Surrogate-model predictions

Compound  Functional  Remark  Work of separation [J/m²]
Zr₂Se(010) [Pnnm]/W(111) [Pm-3n] stack  ML-r2SCAN+rVV10  -  4.2
Mo₂C(010) [Pbcn]/ThRh₃(111) [Pm-3m] stack  ML-r2SCAN+rVV10  -  4.3
Ni(111) [Fm-3m]/LiNbO₂(0001) [P6₃/mmc] stack  ML-r2SCAN+rVV10  this method failed a lab check: work of separation  1.1
Pnma PdSi(011) on P-6m2 MoC(10-10)  ML-r2SCAN+rVV10  -  2.6
Tc(10-11) [P6₃/mmc]/Cr₃C(011) [Pnma] stack  ML-r2SCAN+rVV10  -  5.6
Mo₂GaC(0001) [P6₃/mmc]/TaN(10-11) [P-62m] stack  ML-r2SCAN+rVV10  -  4.4
Pd₃B(110) [Pnma]/LaS(100) [Fm-3m] stack  ML-r2SCAN+rVV10  -  2.2
Pnma PtGe(001) on I41/a SrMoO4(001)  ML-r2SCAN+rVV10  this method failed a lab check: work of separation  0.5
Ag₂O₃(010) [Fdd2]/SrMoO₄(001) [I4₁/a] stack  ML-r2SCAN+rVV10  -  1.2
P63/mcm Nb5N6(10-10) on I-42m Cu2WS4(001)  ML-r2SCAN+rVV10  this method failed a lab check: work of separation  1.4
FePt(101) [P4/mmm]/Zr(10-10) [P6₃/mmc] stack  ML-r2SCAN+rVV10  -  4.2
Si₂N₂O(110) [Cmc2₁]/InTaO₄(010) [P2/c] stack  ML-r2SCAN+rVV10  -  2.7
MoS₂(0001) [P6₃/mmc]/B₆As(0001) [R-3m] stack  ML-r2SCAN+rVV10  -  1.3
P4/nmm ZrS(001) on P63/mcm Zr5Si3(10-10)  ML-r2SCAN+rVV10  -  2.2
LaS(100) [Fm-3m]/BaPbO₃(100) [Imma] stack  ML-r2SCAN+rVV10  this method failed a lab check: work of separation  3.9
NaCl(001)–Al(001) interface  ML-r2SCAN+rVV10  this method failed a lab check: a work of adhesion's change between two substrates  0.3